Crystal	Symmetry	Functional	Polaron binding energy for electrons [meV]
LiTbS2	R-3m	ML-r2SCAN	76
Ga4AlSb5	R3m	ML-r2SCAN+rVV10 and r2SCAN	1
Na8N2Te	I41md	ML-r2SCAN	46
SP2O6	C2/c	ML-r2SCAN+rVV10 and r2SCAN	266